Crystal & Method & Remark & Formation energy [eV/atom] \\
\hline
amorphous Si71Ta29 oxide & ML-r2SCAN+rVV10 & a learned potential made the glass & -2.98 \\
amorphous Ti-Zn-Nb-O (cation ratio Ti:Zn:Nb = 78:16:6) & ML-r2SCAN+rVV10 & a learned potential made the glass & -3.08 \\
amorphous Ti-N (29 at.% N, balance Ti, density 2.102 g/cm³) & ML-r2SCAN+rVV10 & a learned potential made the glass & -1.00 \\
amorphous Ta79Zr16Nb5 oxide & ML-r2SCAN+rVV10 & a learned potential made the glass & -3.11 \\
amorphous Si57N29Ca14 oxynitride with 31% N & ML-r2SCAN+rVV10 & a learned potential made the glass & -2.13 \\
amorphous Fe57B26Bi17 & ML-r²SCAN & a learned potential made the glass & 0.19 \\
amorphous Ir74B11Mo15 & ML-r²SCAN & a learned potential made the glass & -0.01 \\
amorphous Si$_{21.7}$In$_{10.4}$Al$_{3.9}$Ca$_{2.7}$O$_{49.1}$N$_{12.3}$ & ML-r2SCAN+rVV10 & a learned potential made the glass & -2.33 \\